Machine-learning estimates, not calculations

Task: estimate the estimated r2SCAN+rVV10 result for a film of tetragonal VNi3(001) on MgCu2-type YNi2(110).
Answer: work of separation (WoS) 4.2 J/m^2

Q: What does estimated r2SCAN+rVV10 give for a film of cubic AlAs(110) on chalcopyrite AgGaTe2(101)?
A: The work of separation (WoS) is 0.7 J/m^2.

Q: What does estimated r2SCAN+rVV10 give for a film of monoclinic CoGe(110) on hexagonal Ho(0001)?
A: The work of separation (WoS) is 3.6 J/m^2.

Task: estimate the estimated r2SCAN+rVV10 result for a film of orthorhombic ScGe(111) on C49 HfGe2(010).
Answer: work of separation (WoS) 2.1 J/m^2

Task: estimate the estimated r2SCAN+rVV10 result for a film of tetragonal Mo2B(211) on hexagonal Mo2GaC(10-12).
Answer: work of separation (WoS) 3.9 J/m^2

Task: estimate the estimated r2SCAN+rVV10 result for a film of CsCl-type VTc(100) on cubic CaO(100) (remark: this method failed a lab check: work of separation).
Answer: work of separation (WoS) 1.5 J/m^2

Q: What does estimated r2SCAN+rVV10 give for Im-3m Ir3Ge7(100) on Fm-3m NbN(100)?
A: The work of separation (WoS) is 1.8 J/m^2.

Q: What does estimated r2SCAN+rVV10 give for I4/mcm Cr5B3(101) on Pm-3m ZrRh3(110)?
A: The work of separation (WoS) is 5.4 J/m^2.